Within ML-r2SCAN meta-GGA, Sr8CeZr7Ta4O34 (P-1) (remark: without LO-TO splitting) is found to have a highest zone-center phonon of 845 cm⁻¹.
Within ML-r²SCAN+U+rVV10, CsHgH3 (P63/mmc) (remark: without LO-TO splitting) is found to have a highest zone-center phonon of 1869 cm⁻¹.
Ca4In3 (Pbam) was studied in ML-r2SCAN meta-GGA (remark: without LO-TO splitting), where its highest zone-center phonon equals 198 cm⁻¹.
Within ML-r2SCAN meta-GGA, Nb4In2N (Fd-3m) (remark: without LO-TO splitting) is found to have a highest zone-center phonon of 516 cm⁻¹.
Within ML-r2SCAN meta-GGA, SrScGeBi3Se6O3 (P-1) (remark: without LO-TO splitting) is found to have a highest zone-center phonon of 702 cm⁻¹.
Within ML-PBE0, Eu3Sc4O9 (R3) (remark: without LO-TO splitting) is found to have a highest zone-center phonon of 670 cm⁻¹.
Within ML-r²SCAN+rVV10, CaIn4SnS8 (R3m) (remark: without LO-TO splitting) is found to have a highest zone-center phonon of 338 cm⁻¹.
Within ML-PBE0, BaSrLu4O8 (Pmc21) (remark: without LO-TO splitting) is found to have a highest zone-center phonon of 650 cm⁻¹.